Estimates, from a fitted model

Each compound, then its ML-estimated characteristic Debye temperature [kelvins]
ScSrS = 320
SrFe2Si2 = 384
YbGa2Fe2 (No. 139) = 286
Li3Fe2Br7 = 186
KZr6Bi2 = 224
La0.784Nd0.196FeO3 = 468
Bi0.77PtSb1.23 = 241
LuCu4As = 267
LiNO2 = 359
ZnSiSb2 = 280
Ba3La3Ni3C6O26 = 365
TiSn2O2 = 300
CuAgPSe4 = 167